Predictions of a model fitted to DFT.

According to ML-r2SCAN+rVV10, Ba3EuTi16Ru2O35 (I4/m, #87) has a rigidity modulus of 73 GPa.
At the ML-r2SCAN meta-GGA level, a (110)-oriented LaGe64 surface (P-43m, #215) shows a surface energy of 0.99 J/m^2.
At the ML-HSE06 hybrid DFT level, TaMnO4 (C2/m) shows an estimated band gap of 3.02 eV.
According to ML-r2SCAN+rVV10, amorphous Ti39Al37Sb24 oxide (remark: a learned potential made the glass) has a ρ of 4.23 g/cm3.